# Predictions of a model fitted to DFT (not calculations)

* LaCuOS (001)/Pb2OClF (010) interface: ML-r²SCAN+rVV10 (remark: this method failed a lab check) ideal work of separation (W_sep) 0.61 J/m^2
* tetragonal CdZn2BeTe4 (space group P-42m): ML-HSE06 hybrid DFT predicted band gap 2.40 eV
* GaAs0.8125P0.1875/In0.125Al0.875As0.125P0.875 on GaAs(001): ML-HSE06 + spin-orbit coupling (remark: this method failed a lab check) valence band offset ΔEv (positive if lower in the second layer) 0.75 eV
* cubic Ti6IrAu (space group Pm-3): ML-r2SCAN meta-GGA shear modulus μ 60 GPa
* body-centered cubic Nb, dilute Al solute: ML-r2SCAN meta-GGA heat of solution ΔH_sol from the pure element -0.75 eV
* tetragonal ordered Hg0.25Zn0.75Te(102) surface (space group I-42m): ML-r²SCAN+rVV10 valence band maximum below the vacuum level 5.35 eV
* orthorhombic CaSn2O4 (space group Ama2): ML-r²SCAN+rVV10 hole mass 1.31 mₑ
* hexagonal ordered Mg0.25Hg0.75(10-13) surface (space group P6_3/mmc): ML-r2SCAN meta-GGA surface energy σ 0.42 J/m^2
* YSi on CdTe (001): ML-r2SCAN meta-GGA interface energy E_int -0.28 J/m^2
* trigonal YScTi2F14(0001) surface (space group P-3), from the bulk band edges: ML-HSE06 hybrid DFT valence band maximum below the vacuum level 12.06 eV
* rhombohedral LiPb2IrO6(10-17) surface (space group R3): ML-DFT-LDA surface energy σ 0.77 J/m^2
* triclinic LaSmSi2Sn2O11 (space group P1), at 300 K: ML-r2SCAN meta-GGA monoisotopic lattice thermal conductivity 3.01 W/mK
* Ni7Se2 (space group P21/c): ML-r2SCAN meta-GGA (remark: without LO-TO splitting) ω_max(Γ) 288 cm⁻¹
* NiIn/a-Al2O3 gate stack: ML-r2SCAN meta-GGA (remark: a learned potential made the glass; this method failed a lab check) Φm,eff 4.03 eV
* monoclinic La2BeO4 (space group P2_1/c), temperature: 300: ML-r2SCAN meta-GGA r2SCAN-BTE orientationally averaged lattice thermal conductivity at room temperature in the isotopically pure limit 2.32 W/mK
* amorphous HfBNbON (19.2 at.% Hf, 13.3 at.% B, 6.7 at.% Nb, 32.2 at.% O and 28.6 at.% N): ML-r²SCAN+rVV10 (remark: a learned potential made the glass) formation energy per atom -2.28 eV/atom
* CsMnO4 (space group Pnma): ML-r²SCAN+rVV10 formation energy from the elements -1.62 eV/atom
* cubic AgSbF6(111) surface (space group Ia-3): ML-r2SCAN meta-GGA valence band maximum below the vacuum level 8.02 eV
* 2L-Nb2AgS4: ML-r²SCAN+rVV10 (remark: this method failed a lab check) work of adhesion (Wad) 0.406 J/m^2
* NaCl (100)/rhombohedral Ga2O3 (01-12) interface: ML-r²SCAN+rVV10 (remark: this method failed a lab check) ideal work of separation (W_sep) 0.70 J/m^2
* tetragonal BaAuIn2As(110) surface (space group I4mm): ML-r2SCAN meta-GGA surface energy σ 0.60 J/m^2
* rhombohedral Sr3MoO6(0001) surface (space group R-3): ML-r²SCAN+rVV10 surface energy σ 0.97 J/m^2
* rhombohedral Zr6Ni13Al4 (space group R3m): ML-r2SCAN meta-GGA formation energy from the elements -0.55 eV/atom
* hexagonal Hf3SnC2 (space group P6_3/mmc): ML-r2SCAN meta-GGA Drude plasma energy ħΩ_p 4.74 eV
* Be7Zn3Cu2Ni5O16 (space group P-3m1): ML-r²SCANh formation energy from the elements -2.01 eV/atom
* triclinic InSiPS(311) surface (space group P1): ML-r²SCAN+rVV10 surface energy σ 0.57 J/m^2
* amorphous zinc tin aluminum oxide (Zn0.47Sn0.43Al0.1O1.48): ML-r²SCAN+rVV10 (remark: a learned potential made the glass) E-modulus 118 GPa
* Bi2Si4O11 (space group P42/m), neutral O vacancy, O-rich: ML-r2SCAN meta-GGA E_form 4.70 eV
* tetragonal Ni2SrIn2O6(001) surface (space group I4/mmm): ML-r2SCAN meta-GGA valence band maximum below the vacuum level 3.87 eV
* trigonal Y2MgO3(10-12) surface (space group P-3m1): ML-r2SCAN meta-GGA surface energy σ 0.94 J/m^2
* CaRhPt (space group Imma): ML-r2SCAN meta-GGA Drude plasma energy ħΩ_p 4.52 eV
* monoclinic Cs3Y2USe6(110) surface (space group C2/m), from the bulk band edges: ML-r²SCAN+rVV10 valence band maximum below the vacuum level 2.38 eV